Approximate values from a learned model for materials that may not exist

| Compound | Space group | Method | Remark | Result |
|---|---|---|---|---|
| Al1 Ga1 In1 Sb3 | Imm2 | ML-G0W0 with spin-orbit coupling | - | predicted electronic band gap 0.81 eV |
| amorphous As13S6Te47Se34 | - | ML-HSE06 | a learned potential made the glass | predicted band gap (tail states excluded) 1.49 eV |
| Ni3N(11-21) [P6322] contact to CaTa4O11(11-20) [P6322] | - | ML-r²SCAN+rVV10 with HSE06 band edges | this method failed a lab check | n-type Schottky barrier 1.59 eV |
| Ni2Ge on AlGaN2(0001) | - | ML-r2SCAN | - | interfacial energy σ 1.73 J/m² |
| Ba3 Ge2 S18 Sb6 Sn1 | Cc | ML-HSE06 | - | ε∞ 6.50 |
| PbTiO3/KSb0.75Ta0.25O3 interface, (001) orientation, at the in-plane lattice constant of KTaO3 | - | an ML model of a dielectric-dependent hybrid + spin-orbit coupling | this method failed a lab check | ΔEc (KTa0.25Sb0.75O3 relative to PbTiO3) -1.01 eV |
| Rb14BaAl9Br43 | I4mm | ML-r²SCAN+rVV10 | - | valence-band hole effective mass 6.4 m_e |
| TiC on GaN(0001) | - | ML-r2SCAN | - | interfacial energy σ -0.69 J/m² |